# Learned estimates of DFT results (not first-principles results)

Within ML-DFT-HSE06, F₈Mo₂O (C2/m) is found to have an electronic permittivity of 3.48.

Within ML-DFT-r2SCAN, BeHg₆O₂₄PbTi₈ (R3) is found to have an electronic permittivity by r2SCAN of 6.58.

K₂Pt₃Te₄ (P31m) was studied in ML-DFT-HSE06, where its electronic permittivity equals 9.4.

AgNiPO4 (P21/c) was studied in ML-r²SCAN and HSE06, where its electronic permittivity equals 3.33.

Within ML-DFT-r2SCAN, NaScSe₂ (C222₁) is found to have an electronic permittivity by r2SCAN of 6.53.

Within ML-DFT-r2SCAN, B₃BrCd₅O₉ (Cm) is found to have an electronic permittivity of 3.68.

CaGeHSc (P3m1) was studied in ML-DFT-HSE06, where its electronic permittivity equals 14.6.

Within ML-r²SCAN and r²SCAN+rVV10, CdGa₄P₃Sb₃ (Cc) is found to have an electronic permittivity of 13.0.